CdP2SrZn (Cmc21) / ML-r2SCAN and r2SCAN+rVV10 / ω_LO,max 322 cm⁻¹
Co2O13Sc3V2 (Cm) / ML-r2SCAN / Curie–Weiss temperature -7 K